We used a machine-learned model to estimate what the named method would give for every value below; these are not calculations or measurements. Some random noise has been added.

Going by ML-predicted DFT (r2SCAN), the best-site segregation energy for Cl at an interstitial site placed at the Mo (bcc)-on-SiGe (110) interface (remark: an idealized interface) should be -2.7 eV.
Based on ML-predicted DFT (r2SCAN), the relaxed work of separation (cost per unit area of detaching the film, with the impurity on the more favourable face) for Ta (110)/N-terminated Ta2N (-12-11) with 6.9 atoms of Zr per square nanometre between film and substrate (remark: not checked against measurements) is estimated at about 2.5 J m-2.
ML-predicted DFT (r2SCAN) predicts the segregation energy (dopant energy at the best interface site minus that inside the semiconductor) for the amorphous Ta0.9Nb0.1O2.5/Si (100) interface with a single Ru interstitial (remark: an idealized interface; a learned potential made the glass) to be about 1.0 eV.
Here the segregation energy (best interface site versus semiconductor bulk, negative values favour pile-up) for an interface between NiGe (MnP type) and Si (100) containing interstitial C (remark: an idealized interface) is given by ML-predicted DFT (r2SCAN) as -2.4 eV.
The ML-predicted DFT (r2SCAN) prediction for the best-site segregation energy of an extra Nb atom between lattice sites at the boundary between Ge (111) and a film of Pd2Si (remark: an idealized interface) is about -2.67 eV.
For the interface segregation energy (lowest-energy interface site minus semiconductor bulk site) of an extra Cr atom between lattice sites sitting between the PtGe film and the Si (100) surface (remark: an idealized interface), ML-predicted DFT (r2SCAN) yields -1.38 eV.
The segregation energy (final minus initial energy as the dopant leaves the semiconductor interior for the best interface site) that ML-predicted DFT (r2SCAN) assigns to a single Ti interstitial at the junction of CaGe (CrB type) and Ge (110) (remark: an idealized interface) is about -1.2 eV.
In the ML-predicted hybrid DFT (HSE06) description of a nearest-neighbor Cu_Al–Ca_Al pair in AlAs (aluminum arsenide), the binding energy (positive if they attract) (between neutral defects) is about 0.6 eV.
For reference, the ML-predicted r²SCAN+rVV10 relaxed work of separation (impurity left on the energetically preferred surface) for the Ag (001)-on-HfSi (111) interface carrying 2/3 ML of Cl (remark: this method has passed no lab check, and failed one on pairs that react) is 0.7 J m-2.
At the ML-predicted r²SCAN+rVV10 level, the relaxed work of separation for Na (110) bonded to N-terminated ε-TaN-structured TaN (11-21) with B at an areal density of 9.5 nm^-2 in between (remark: this method has passed no lab check, and failed one on pairs that react) is 1.6 J m-2.
Question: For Zn at an interstitial site bound to a vacant site bordered by three Te in substitutional positions in α-germanium, what is the sequential binding energy (energy with which the preformed neutral cluster holds one further neutral interstitial) in ML-predicted hybrid DFT (HSE06)? Answer: about 2.39 eV.
Question: For a single Br atom replacing S and one Ge atom in place of a host Mo atom on neighbouring sites in single-layer MoS2, what is the neutral binding energy (referenced to the two isolated neutral defects, positive if pairing is favoured) in ML-predicted hybrid DFT (HSE06)? Answer: 2.5 eV.
Q: What is the ML-predicted hybrid DFT (HSE06) binding energy for neutral pair from neutral constituents (positive if bound) for the selenium vacancy next to the hafnium interstitial (V_Se–Hf_i) in zinc-blende ZnSe? A: 2.2 eV.
What does ML-predicted DFT (r2SCAN) give for the dopant segregation energy (best interface site relative to the semiconductor interior, negative if the interface is preferred) of an interface between amorphous ErLaO3 and Si (100) containing the vanadium interstitial (remark: an idealized interface; a learned potential made the glass)? about -5.17 eV.
The short answer is that the ML-predicted DFT (r2SCAN) work of separation after relaxation for AgMg (110) in contact with IrO2 (100) across an interface containing a sheet density of 4.7e14 H atoms per cm² (remark: not checked against measurements) is about 2.9 J m-2.
